Machine-learning estimates, not calculations

According to ML-estimated r2SCAN+rVV10, R-3 ZnGeO3(0001)/R-3m Bi2GeTe4(0001) has a work of separation of 0.39 J/m².

At the ML-estimated r2SCAN+rVV10 level, Pbcn Mo2C(010) on P63/m AcCl3(10-10) (remark: this method failed a lab check: work of separation) shows a work of separation of 1.19 J/m².